Values estimated by a neural network for known or invented materials (not calculations):

Compound	Space group	Case	Theory	Remark	Result
Bi2Mg2Ca	P-3m1	Pb dopant on a Bi site, growth conditions giving the lowest defect formation energy	ML-r²SCAN+rVV10 with HSE06 band edges	further charges may be stable	formation energy (E_F = E_g/2) 0.05 eV
Sc2GeTe4	C2/m	Tl on Ge's site	an ML model of the study of a defect (r²SCAN+rVV10, against HSE06's band edges)	further charges may be stable	formation energy of the defect with the Fermi level at mid-gap, under growth conditions that favour it 0.06 eV
indium sulfide	Cc	missing S atom, growth conditions giving the lowest defect formation energy	ML-r²SCAN with HSE06 band edges	further charges may be stable	formation energy (E_F = E_g/2) 0.64 eV
C6H6N2O4	Pc	antisite C on the H sublattice, growth conditions giving the lowest defect formation energy	ML-r²SCAN with HSE06 band edges	further charges may be stable	formation energy (E_F = E_g/2) 1.76 eV
praseodymium oxybromide	P4/nmm	Yb dopant on a Pr site, growth conditions giving the lowest defect formation energy	ML-r²SCAN+rVV10 with HSE06 band edges	further charges may be stable	formation energy (E_F = E_g/2) 0.31 eV
Ca2MgP2	P-3m1	interstitial Mg, growth conditions giving the lowest defect formation energy	ML-r²SCAN+rVV10 with HSE06 band edges	further charges may be stable	formation energy (E_F = E_g/2) 0.66 eV
ordered Ga0.125Al0.875N	Cm	Ni dopant on a Ga site	an ML model of the study of a defect (r²SCAN, against HSE06's band edges, with one trapped carrier's self-interaction removed)	further charges may be stable	formation energy of the defect with the Fermi level at mid-gap, under growth conditions that favour it 3.03 eV
strontium sulfide	P3221	missing S atom, growth conditions giving the lowest defect formation energy	ML-r²SCAN+rVV10 with HSE06 band edges	further charges may be stable	formation energy (E_F = E_g/2) -0.63 eV
dicalcium silicate	P21/c	Al dopant on a Si site, growth conditions giving the lowest defect formation energy	ML-r²SCAN with HSE06 band edges	further charges may be stable	formation energy (E_F = E_g/2) -0.53 eV
BaCa2Si3O9	P-1	F on O's site, in the growth that favours it most	ML-r²SCAN with HSE06 band edges	further charges may be stable	formation energy (E_F = E_g/2) 0.36 eV
SnTiO4	C2	missing O atom, growth conditions giving the lowest defect formation energy	ML-r²SCAN with HSE06 band edges	further charges may be stable	formation energy (E_F = E_g/2) -0.27 eV
Bi4Ni4Hf3	I-42m	S dopant on a Bi site, growth conditions giving the lowest defect formation energy	ML-r²SCAN with HSE06 band edges	further charges may be stable	formation energy (E_F = E_g/2) 3.02 eV
Al3AgAs2Se2	P-4m2	Th dopant on an Ag site, growth conditions giving the lowest defect formation energy	ML-r²SCAN with HSE06 band edges	further charges may be stable	formation energy (E_F = E_g/2) 2.72 eV
AuNa2Sb	Cmcm	Te dopant on a Sb site, growth conditions giving the lowest defect formation energy	ML-r²SCAN+rVV10 with HSE06 band edges	further charges may be stable	formation energy (E_F = E_g/2) 0.51 eV
Tl2GeS3	P-1	missing S atom, growth conditions giving the lowest defect formation energy	ML-r²SCAN+rVV10 with HSE06 band edges	further charges may be stable	formation energy (E_F = E_g/2) 0.71 eV
ordered Hg0.25Mg0.75S	P-43m	missing S atom, growth conditions giving the lowest defect formation energy	ML-r²SCAN+rVV10 with HSE06 band edges	further charges may be stable	formation energy (E_F = E_g/2) 2.42 eV
SrCaZnWO6	P3m1	Nd on Sr's site, in the growth that favours it most	ML-r²SCAN with HSE06 band edges	further charges may be stable	formation energy (E_F = E_g/2) -0.79 eV
La3Al3Te10	Iba2	Al vacancy, in the growth that favours it most	ML-r²SCAN+rVV10 with HSE06 band edges	further charges may be stable	formation energy (E_F = E_g/2) 1.06 eV
BiYRb2Se4	P2/m	interstitial Y, growth conditions giving the lowest defect formation energy	ML-r²SCAN+rVV10 with HSE06 band edges	further charges may be stable	formation energy (E_F = E_g/2) 2.60 eV
MgB9N	R-3m	C dopant on a N site, growth conditions giving the lowest defect formation energy	ML-r²SCAN with HSE06 band edges	further charges may be stable	formation energy (E_F = E_g/2) 0.21 eV
Al2Mg3Si3O12	Ia-3d	B dopant on a Si site, growth conditions giving the lowest defect formation energy	ML-r²SCAN with HSE06 band edges	further charges may be stable	formation energy (E_F = E_g/2) 0.77 eV
Cu2B2SeS3	C2	O on S's site, in the growth that favours it most	ML-r²SCAN with HSE06 band edges	further charges may be stable	formation energy (E_F = E_g/2) 1.66 eV
Mg2Zn3SeTe4	I-4m2	F on Se's site, in the growth that favours it most	ML-r²SCAN with HSE06 band edges	further charges may be stable	formation energy (E_F = E_g/2) 1.52 eV
Cu2SiSe3	Cc	H at an interstitial site, growth conditions giving the lowest defect formation energy	ML-r²SCAN+rVV10 with HSE06 band edges	further charges may be stable	formation energy (E_F = E_g/2) 1.38 eV
LiGa2PSe2	I-4m2	Mg on Li's site, in the growth that favours it most	ML-r²SCAN+rVV10 with HSE06 band edges	further charges may be stable	formation energy (E_F = E_g/2) -0.11 eV
W8Sn5O22	P63/m	missing W atom, growth conditions giving the lowest defect formation energy	ML-r²SCAN with HSE06 band edges	further charges may be stable	formation energy (E_F = E_g/2) 5.17 eV
calcium metagermanate	Cmcm	interstitial Ge, growth conditions giving the lowest defect formation energy	ML-r²SCAN with HSE06 band edges	further charges may be stable	formation energy (E_F = E_g/2) 4.49 eV
fluorite calcium fluoride	-	C dopant on a F site, growth conditions giving the lowest defect formation energy	ML-r²SCAN with HSE06 band edges	further charges may be stable	formation energy (E_F = E_g/2) 4.12 eV
SnIn5Sb3Te	P1	Cd at an interstitial site	an ML model of the study of a defect (r²SCAN+rVV10, against HSE06's band edges)	further charges may be stable	formation energy of the defect with the Fermi level at mid-gap, under growth conditions that favour it 1.15 eV
MoTe2	R3m	Ta on Mo's site, in the growth that favours it most	ML-r²SCAN+rVV10 with HSE06 band edges	further charges may be stable	formation energy (E_F = E_g/2) -0.24 eV
IrAl2Na2RbO6	Pmmn	Ba dopant on a Rb site, growth conditions giving the lowest defect formation energy	ML-r²SCAN with HSE06 band edges	further charges may be stable	formation energy (E_F = E_g/2) 1.49 eV
palmierite-type barium phosphate	-	missing Ba atom, growth conditions giving the lowest defect formation energy	ML-r²SCAN with HSE06 band edges	further charges may be stable	formation energy (E_F = E_g/2) -1.40 eV